Estimated by a model fitted to DFT

A pair made of an aluminum atom occupying an yttrium lattice site and a titanium atom occupying an yttrium lattice site in bixbyite yttrium oxide was studied in surrogate HSE, where its binding energy (positive = bound) for (Al<sub>Y</sub>–Ti<sub>Y</sub>)[-2] formed from Al<sub>Y</sub>[-1] + Ti<sub>Y</sub>[-1] equals 0.18 eV.
Within ML-estimated HSE, a pair made of potassium at a substitutional site and sulfur at a substitutional site in diamond cubic silicon is found to have a binding energy (positive = bound) for neutral pair from neutral constituents of 3.08 eV.
Within estimated HSE, a pair made of a cadmium atom occupying a hafnium lattice site and a vacancy on the oxygen sublattice in m-hafnium oxide is found to have a binding energy (positive = bound) for (Cd<sub>Hf</sub>–V<sub>O</sub>)[+2] formed from Cd<sub>Hf</sub>[0] + V<sub>O</sub>[+2] of 1.06 eV.
Within ML-estimated HSE, P on Zr's site next to P on Zr's site in HfZrO4 (space group Pc) (an ordered alloy) is found to have a binding energy (positive = bound) for Fermi level in the middle of the gap of 0.89 eV.